Machine-learning estimates, not calculations

With surrogate r2SCAN+rVV10, we obtain for Os(0001) on CoSi(110) (FeSi structure) (remark: this method has passed no lab check, and failed one on pairs that react) an interfacial cleavage energy of 4.26 J/m².

With surrogate r2SCAN+rVV10, we obtain for Pm-3m ScAl3(110) on Fm-3m Co2MnSi(110) a work of separation (WoS) of 3.64 J/m².